amorphous W11Te89 (at.%) by ML-r2SCAN+rVV10 (remark: a learned potential made the glass) => formation energy relative to the pure elements 0.07 eV atom⁻¹
amorphous Sr42Ge22Pb20Zr16 oxide by ML-r2SCAN+rVV10 (remark: a learned potential made the glass) => formation energy relative to the pure elements -2.67 eV atom⁻¹
amorphous B54C15N31 (at.%, 2.244 g/cc) by ML-r2SCAN+rVV10 (remark: a learned potential made the glass) => formation energy relative to the pure elements -0.44 eV atom⁻¹
amorphous Cr37Fe24B39 (at.%) by ML-r²SCAN (remark: a learned potential made the glass) => formation energy relative to the pure elements 0.03 eV atom⁻¹